A fitted model's guesses

Task: estimate the ML-r2SCAN, quasi-harmonic to first order result for orthorhombic intermetallic TiRhTa (space group Pnma).
Answer: α_V/3 at 300 K (r2SCAN) 7 ppm/°C

Task: estimate the ML-r²SCAN result for monoclinic calcium wolframate (space group P2₁/c) (absolute temperature 300 K).
Answer: isotopically pure κ_ph 2.4 W/mK

Task: estimate the ML-r²SCAN result for orthorhombic NaSi₂O₄(OAs)·As₂O (space group Fdd2).
Answer: ε_∞ 3.3

Task: estimate the ML-r2SCAN with HSE06 band edges result for the Zr_{La} defect in monoclinic lanthanum copper oxide LaCu₃O₆ (space group P2₁/c) (in the growth limit that most favours this defect) (remark: further charges may be stable).
Answer: defect formation energy with E_F halfway between the VBM and CBM 1.3 eV

Task: estimate the ML-r2SCAN+rVV10 result for trigonal scandium rhodium sulfide ScRh₃S₆ (space group P-31c) (temperature: 300).
Answer: κ_L (avg., isotopically pure, 300 K, r2SCAN-BTE) 11 W/mK

Task: estimate the ML-r2SCAN+U+rVV10 result for orthorhombic francium cesium iron chloride FrCsFe₄Cl₁₄ (space group Pnma).
Answer: valence-band hole effective mass 10 m0

Q: What does ML-r2SCAN+rVV10 with HSE06 band edges give for GaN (110) [F-43m] grown on CuI (10-10) [P6₃mc]?
A: The E_v(GaN) - E_v(CuI) is -1.4 eV.

Q: What does ML-r²SCAN give for Nb2Cu2B (space group P1)?
A: The shear modulus G is 93 GPa.

Task: estimate the ML-r2SCAN with HSE06's shift result for 59Al₂O₃–27Ta₂O₅–14La₂O₃ glass (mol%) (remark: a learned potential made the glass; this method failed a lab check).
Answer: predicted optical band gap E_g from the Tauc plot 5.2 eV

Task: estimate the ML-r²SCAN result for BaLaScO4 (space group P212121).
Answer: ε_∞ 4.3

Q: What does ML-r²SCAN give for triclinic Mg₆BaP₄O₁₇ (space group P-1)?
A: The shear modulus G is 54 GPa.

Task: estimate the ML-r²SCAN result for Si₀.₆₇Al₀.₃₃O₁.₅₂₃N₀.₂₀₈ glass (remark: a learned potential made the glass).
Answer: E_form -2.7 eV atom⁻¹

Q: What does ML-r2SCAN+rVV10 give for monoclinic strontium calcium gallium chloride SrCaGa₄Cl₁₆ (space group P2/c)?
A: The conduction-band effective mass is 0.6 m0.

Q: What does ML-r2SCAN+rVV10 give for orthorhombic cesium neodymium manganese sulfide CsNdMnS₃ (space group Cmcm) (remark: without LO-TO splitting)?
A: The highest optical phonon frequency at Γ is 334 cm-1.

Task: estimate the ML-r²SCAN result for orthorhombic intermetallic Ta₁₂In₃Bi (space group Pmmm).
Answer: ħω_p 3.0 eV

Task: estimate the ML-r2SCAN+rVV10 result for 54Al₂O₃–46P₂O₅ glass (mol%) (remark: a learned potential made the glass).
Answer: Young's modulus 78 GPa